Surrogate-model predictions

Formula	Functional	Remark	Work of separation [J/m2]
Im-3m K(111) on Pm-3n Nb3Ge(111)	ML-r2SCAN+rVV10	-	1
ThRh₃ (100) on a FePt (101) substrate	ML-r2SCAN+rVV10	-	3.7
YB₂ (11-20) on a La₃TaO₇ (001) substrate	ML-r2SCAN+rVV10	this method failed a lab check: work of separation	2.8
SiC₂N₄ (111) on a BaAl₂O₄ (0001) substrate	ML-r2SCAN+rVV10	-	1.5